Estimated by a model fitted to DFT

[surrogate r2SCAN+rVV10] P-3m1 MgO2H2(0001) on P63mc AlN(0001)B: W_sep = 1.59 J m-2
[surrogate r2SCAN+rVV10] ruthenium aluminide (110) bonded to Al-terminated aluminium diboride-type aluminum diboride (0001) (remark: this method has passed no lab check, and failed one on pairs that react): W_sep = 4.27 J m-2
[surrogate r2SCAN+rVV10] rubidium hexachlorotellurate (111)/Ba3Nb2O8 (0001) junction: W_sep = 0.31 J m-2
[surrogate r2SCAN+rVV10] Cmce Ga(111) on Fm-3m Co(100): W_sep = 3.54 J m-2
[surrogate r2SCAN+rVV10] aluminum tetraoxycarbide (010)/strontium disulfide (112) junction: W_sep = 0.83 J m-2
[surrogate r2SCAN+rVV10] cubic lanthanum (111)/RbTbS2 (10-14) junction (remark: this method failed a lab check: work of separation): W_sep = 1.23 J m-2
[surrogate r2SCAN+rVV10] barium orthoplumbate (001)/tetragonal zirconia (100) junction: W_sep = 1.35 J m-2
[surrogate r2SCAN+rVV10] ruthenium dioxide (101)/monoclinic alumina (100) junction (remark: this method failed a lab check: work of separation): W_sep = 1.13 J m-2
[surrogate r2SCAN+rVV10] barium bromide (001)/RuAl2 (001) junction: W_sep = 0.62 J m-2
[surrogate r2SCAN+rVV10] Fm-3m InTe(100) on I4/m Ti4O5(001): W_sep = 0.99 J m-2
[surrogate r2SCAN+rVV10] Fm-3m Co2MnSn(100) on R-3c TeO3(10-11) (remark: this method failed a lab check: work of separation): W_sep = 4.45 J m-2
[surrogate r2SCAN+rVV10] orthorhombic bismuth vanadate (010)/manganese sulfide (100) junction: W_sep = 0.99 J m-2
[surrogate r2SCAN+rVV10] Sr4As2O (001)/Ca3BiN (100) junction: W_sep = 0.96 J m-2
[surrogate r2SCAN+rVV10] Co2MnSn (100)/iron (100) junction: W_sep = 5.03 J m-2
[surrogate r2SCAN+rVV10] dimolybdenum carbide (010)/rhombohedral lanthanum aluminate (0001) junction (remark: this method failed a lab check: work of separation): W_sep = 2 J m-2
[surrogate r2SCAN+rVV10] tungsten carbide (10-10)/potassium zinc fluoride (110) junction (remark: this method failed a lab check: work of separation): W_sep = 0.74 J m-2
[surrogate r2SCAN+rVV10] copper dialuminide (101)/BaMg2Bi2 (10-11) junction (remark: this method failed a lab check: work of separation): W_sep = 0.99 J m-2
[surrogate r2SCAN+rVV10] P21/m HfTe3(001) on I-42d AgInS2(110) (remark: this method failed a lab check: work of separation): W_sep = 0.27 J m-2
[surrogate r2SCAN+rVV10] Nb2AlC (0001)/hexagonal niobium nitride (10-11) junction: W_sep = 4.45 J m-2
[surrogate r2SCAN+rVV10] PtTe (0001)/dititanium nitride (110) junction: W_sep = 2.64 J m-2
[surrogate r2SCAN+rVV10] VTc (100)/zinc pyrovanadate (110) junction (remark: this method failed a lab check: work of separation): W_sep = 3.19 J m-2
[surrogate r2SCAN+rVV10] iron (110) bonded to silica (001) (α-cristobalite type) (remark: this method failed a lab check: a work of adhesion's change between two substrates): W_sep = 2.33 J m-2
[surrogate r2SCAN+rVV10] chromium dioxide (100)/nickel carbide (10-14) junction: W_sep = 2.47 J m-2
[surrogate r2SCAN+rVV10] sodium iodide (100)/potassium hexachlorostannate (100) junction: W_sep = 0.15 J m-2
[surrogate r2SCAN+rVV10] Mn3Ga (001)/lead (110) junction: W_sep = 1.8 J m-2
[surrogate r2SCAN+rVV10] zirconium dihydride (101)/chromium monoboride (010) junction: W_sep = 3.95 J m-2
[surrogate r2SCAN+rVV10] tetragonal zirconia (100)/Ba2HfS4 (001) junction: W_sep = 0.61 J m-2
[surrogate r2SCAN+rVV10] tin (110)/tantalum digermanide (10-11) junction: W_sep = 1.83 J m-2
[surrogate r2SCAN+rVV10] YRh2 (100)/chromium tetraboride (101) junction: W_sep = 3.77 J m-2
[surrogate r2SCAN+rVV10] Ta3AlC2 (0001)/aluminum nitride (0001)A junction (remark: this method failed a lab check: work of separation): W_sep = 4.37 J m-2
[surrogate r2SCAN+rVV10] TiIr3 (100)/silicon (111) junction (remark: this method failed a lab check: work of separation): W_sep = 4.58 J m-2
[surrogate r2SCAN+rVV10] magnesium (0001) bonded to X1 oxyorthosilicate-type lanthanum oxyorthosilicate (−101) (remark: this method failed a lab check: a work of adhesion's change between two substrates): W_sep = 0.78 J m-2